{"formula": "Na₂O₃Zr", "sg": "Fddd", "xc": "ML-r2SCAN", "electronic permittivity by r2SCAN": 3.40}
{"formula": "Os₂Pd₃(111) surface", "sg": "C2/m", "xc": "ML-r2SCAN", "work function [eV]": 5.00}
{"formula": "amorphous In33La20Te47", "xc": "ML-r2SCAN+rVV10", "remark": "a learned potential made the glass", "formation energy [eV/atom]": -0.77}
{"formula": "Ag2SnTe2S", "sg": "Cmc21", "case": "N on Te's site", "xc": "ML-r2SCAN+rVV10 with HSE06 band edges", "remark": "further charges may be stable", "transition level above valence band (0/-1) [eV]": 0.09}
{"formula": "Al–Si–Zr–O glass (17.8 at.% Al, 13.1 at.% Si, 5.4 at.% Zr and 63.7 at.% O)", "xc": "ML-r2SCAN+rVV10", "remark": "a learned potential made the glass", "Young's modulus [GPa]": 106}
{"formula": "As₄Bi₁₄In₇Nb₂Sr₁₀", "sg": "R3̄m", "case": "pair of Bi_In and In_Bi antisite defects, charge: 0", "xc": "ML-r2SCAN+rVV10", "energy to exchange two nearby atoms [eV]": 0.46}
{"formula": "YHfONS", "sg": "P3m1", "case": "(0001) surface, from the bulk band edges", "xc": "ML-r2SCAN+rVV10", "ionization potential [eV]": 6.25}
{"formula": "CrN₂", "sg": "P6₃/mmc", "xc": "ML-r2SCAN", "electronic permittivity by r2SCAN": 24.9}
{"formula": "InMg₃N₃", "sg": "R3m", "xc": "ML-r2SCAN", "energy of formation [eV per atom]": -0.59}
{"formula": "CaFeSi₂", "sg": "Pmm2", "xc": "ML-r2SCAN", "plasma frequency [eV]": 2.57}
{"formula": "BaCu2TiO5", "sg": "P4/ncc", "case": "(100) surface", "xc": "ML-r2SCAN+U", "ionization potential [eV]": 5.22}
{"formula": "Im-3m W(110) on Pa-3 RuS2(100)", "xc": "ML-r2SCAN+rVV10 with HSE06 band edges", "remark": "this method failed a lab check", "electron barrier [eV]": 0.12}